Surrogate-model predictions

We ran ML-predicted r²SCAN+rVV10 on a film of tetragonal Hf2Si(001) on rhombohedral TiNb3O6(10-11) (remark: this method failed a lab check: work of separation) and found that its work of separation is 2.3 J/m². We ran ML-predicted r²SCAN+rVV10 on Pm-3m KTaO3(100) on R-3m NaN3(11-20) and found that its work of separation is 0.3 J/m². We ran ML-predicted r²SCAN+rVV10 on RuAl(110) on YB6(111) (calcium hexaboride structure) (remark: this method has passed no lab check, and failed one on pairs that react) and found that its work of separation is 2.9 J/m². When Fm-3m Pt(100) on I4/mmm SrGa4(112) is calculated with ML-predicted r²SCAN+rVV10, the work of separation is 3.9 J/m². When a film of monoclinic TiO(201) on hexagonal BN(0001) is calculated with ML-predicted r²SCAN+rVV10 (remark: this method failed a lab check: work of separation), the work of separation is 0.5 J/m². When a film of tetragonal TiSb2(110) on AlB2-type ThNi2(10-10) is calculated with ML-predicted r²SCAN+rVV10, the work of separation is 3.3 J/m². When a film of cubic HfRu(111) on cubic Si(111) is calculated with ML-predicted r²SCAN+rVV10 (remark: this method failed a lab check: work of separation), the work of separation is 4.2 J/m². We ran ML-predicted r²SCAN+rVV10 on a film of cubic YSb(100) on tetragonal CuGaS2(110) (remark: this method failed a lab check: work of separation) and found that its work of separation is 0.7 J/m². When a film of bcc Nb(110) on hexagonal Ru(0001) is calculated with ML-predicted r²SCAN+rVV10, the work of separation is 5.4 J/m². We ran ML-predicted r²SCAN+rVV10 on a film of tetragonal Mo2B(101) on tetragonal Ti2N(111) and found that its work of separation is 4.2 J/m². We ran ML-predicted r²SCAN+rVV10 on a film of delafossite PtCoO2(0001) on columbite MgNb2O6(010) (remark: this method failed a lab check: work of separation) and found that its work of separation is 2.6 J/m². We ran ML-predicted r²SCAN+rVV10 on a film of C40 NbGe2(0001) on L10 NbIr(101) and found that its work of separation is 4.2 J/m². We ran ML-predicted r²SCAN+rVV10 on Cmmm Ta5B6(010) on Fm-3m NiSi2(111) and found that its work of separation is 3.3 J/m². When Pnma Ni3B(010) on Fm-3m Ni(111) is calculated with ML-predicted r²SCAN+rVV10, the work of separation is 4.9 J/m². We ran ML-predicted r²SCAN+rVV10 on a V(110)/VC(110) (rock salt structure) stack (remark: this method has passed no lab check, and failed one on pairs that react) and found that its work of separation is 6.2 J/m². When a film of monoclinic Pd7Se2(10-1) on β-In2S3(001) is calculated with ML-predicted r²SCAN+rVV10 (remark: this method failed a lab check: work of separation), the work of separation is 1.2 J/m². We ran ML-predicted r²SCAN+rVV10 on a film of cubic BaNbO3(110) on cubic antiperovskite Ca3PN(110) (remark: this method failed a lab check: work of separation) and found that its work of separation is 0.7 J/m². We ran ML-predicted r²SCAN+rVV10 on Pnnm CrB4(100) on P2/c GdTaO4(001) (remark: this method failed a lab check: work of separation) and found that its work of separation is 2.1 J/m². We ran ML-predicted r²SCAN+rVV10 on Im-3m V(110) on I4/mmm KAgO(110) (remark: this method failed a lab check: work of separation) and found that its work of separation is 3.4 J/m². We ran ML-predicted r²SCAN+rVV10 on a Rh(111)/Sr-terminated SrMoO3(001) (cubic perovskite structure) stack (remark: this method has passed no lab check, and failed one on pairs that react) and found that its work of separation is 1.6 J/m². When a film of bcc W(100) on tetragonal MoSi2(101) is calculated with ML-predicted r²SCAN+rVV10, the work of separation is 4.8 J/m². When a film of hexagonal VP(10-10) on tetragonal Y2BiO2(103) is calculated with ML-predicted r²SCAN+rVV10, the work of separation is 1.1 J/m². When a film of hexagonal TiSe(10-10) on orthorhombic Hf3AlN(010) is calculated with ML-predicted r²SCAN+rVV10, the work of separation is 2.4 J/m². When a film of cubic SrTl(110) on cubic CuI(110) is calculated with ML-predicted r²SCAN+rVV10 (remark: this method failed a lab check: work of separation), the work of separation is 1.1 J/m².